Values estimated by a neural network

Calculations on Ga₂In₇ in P3̄1m with ML-DFT-r2SCAN yield a G of 6.2 GPa.
With ML-r2SCAN+rVV10, we obtain for Tc₂Pd₃ in P4/mmm a bulk modulus K of 245 GPa.
With an ML model of the study of adsorption in HSE06 (starting from r2SCAN+rVV10's structures), we obtain for the (11-26) surface of LaAl3Ge3 in R-3 a CO adsorption energy (HSE06) of -0.59 eV.
Calculations on amorphous Nb77Sr23 oxide with ML-r2SCAN+rVV10 (remark: a learned potential made the glass) yield an elastic modulus of 63 GPa.
Calculations on MnLa in P6₃/mmc with ML-DFT-r2SCAN yield a plasma frequency ω_p of 2.14 eV.
Calculations on the (321) face of ZnFe₆Y₁₂ in Im3̄ with ML-DFT-r2SCAN yield a surface energy per unit area of 1.14 J/m^2.
With an ML model of a dielectric-dependent hybrid + spin-orbit coupling, we obtain for the β-AlGaO₃–β-Al₁.₅In₀.₂₅Ga₀.₂₅O₃ heterointerface (substrate: β-Sc₀.₇₅In₀.₅Y₀.₇₅O₃(010)) (remark: this method failed a lab check) a VBO (β-AlGaO₃ − β-Al₁.₅In₀.₂₅Ga₀.₂₅O₃) of 0.21 eV.
Calculations on Co₃Hf₄O in I4/mmm with ML-DFT-r2SCAN yield a predicted E_g of 0.00 eV.
With ML-DFT-r2SCAN, we obtain for the CrB₂/Si(110) interface an interfacial energy γ of 1.24 J/m^2.
With ML-r2SCAN+rVV10, we obtain for the (001) face of ordered Hg₀.₂Mg₀.₈Te in I4̄m2 a valence band maximum below the vacuum level of 5.88 eV.
Calculations on B₇BiO₁₂ in P1̄ with ML-DFT-r2SCAN yield a bulk modulus K of 27.7 GPa.
Calculations on a native As interstitial in luzonite-type In₀.₂₅Ga₀.₇₅As with ML-r2SCAN with HSE06 band edges (remark: further charges may be stable) yield a donor level (+1/0) above E_v of 0.75 eV.
Calculations on FeNb₈V₂ in C2/m with ML-DFT-r2SCAN yield a predicted E_g of 0.00 eV.
With ML-DFT-r2SCAN, we obtain for a neutral O vacancy defect in TaGaRa₂O₆ in Fm3̄m (in the oxygen-rich limit) a formation energy E_f of 5.85 eV.
Calculations on a native Ra interstitial in Ho₂Ra₄O₇ in P2₁/c (in the growth environment that most promotes this defect) with ML-r2SCAN with HSE06 band edges (remark: further charges may be stable) yield a defect formation energy at mid-gap of 0.95 eV.
Calculations on ordered Ge₀.₅Si₀.₅As in Pm with ML-DFT-r2SCAN yield a predicted E_g of 1.03 eV.
With ML-DFT-r2SCAN, we obtain for Ge2MoN4 in P63/mmc an ε(0) of 12.1.
With ML-DFT-HSE06, we obtain for PdTiBaAs₂ in I4̄m2 a predicted E_g of 0.07 eV.
With ML-DFT-r2SCAN, we obtain for Ca₃PtPd₂ in I4̄m2 a G of 26.3 GPa.
Calculations on monolayer ZrS3 on Ag(100) with ML-r2SCAN+rVV10 with HSE06 band edges (remark: this method failed a lab check) yield an n-type barrier height of 0.09 eV.
With ML-r2SCAN with hybrid band edges, we obtain for the AlGaAs₂–a-Hf₀.₈Al₀.₂O₁.₉ interface (remark: a learned potential made the glass; this method failed a lab check) a conduction-band offset ΔE_c (Hf₀.₈Al₀.₂O₁.₉ relative to AlGaAs₂) of 1.43 eV.
With ML-r2SCAN+rVV10, we obtain for amorphous Zn38Hf35Zr27 oxynitride with 27% N (remark: a learned potential made the glass) a material density of 7.31 g/cc.
Calculations on the (112) face of Zr₂TiSiO₈ in I4̄2m with ML-DFT-r2SCAN yield a surface energy per unit area of 1.35 J/m^2.
Calculations on a neutral O vacancy defect in Cu₆ErO₈Cl in Fm3̄m (in the oxygen-rich limit) with ML-DFT-r2SCAN yield a formation energy E_f of 2.31 eV.
With an ML model of a dielectric-dependent hybrid + spin-orbit coupling, we obtain for CaTiO3/SrTiO3 on PbSnO3(001) (remark: this method failed a lab check) a VBO (CaTiO₃ − SrTiO₃) of -0.15 eV.
Calculations on BeRb₂GeO₄ in P6₃mc with ML-DFT-r2SCAN yield a G of 42.3 GPa.
With ML-r2SCAN+rVV10, we obtain for the (010) surface of Nb5S2 in Cmmm a surface energy per unit area of 0.87 J/m^2.
With ML-DFT-r2SCAN, we obtain for glassy Te₅₃As₃₀Se₁₂Sb₅ (remark: a learned potential made the glass) a total dielectric constant (electronic + ionic) of 26.3.
With ML-r2SCAN+rVV10, we obtain for amorphous Ge36Sb27Te28S9 (remark: a learned potential made the glass) a formation energy of 0.05 eV per atom.
Calculations on Sm3Er9Si9Ge3As8 in Cmcm with ML-DFT-PBEsol yield a bulk modulus K of 90 GPa.
Calculations on Y3TiCo8 in R3m with ML-DFT-r2SCAN yield a bulk modulus K of 124 GPa.
Calculations on the RhAs/AlGaN₂(101̄0) interface with ML-DFT-r2SCAN yield an interfacial energy γ of 1.89 J/m^2.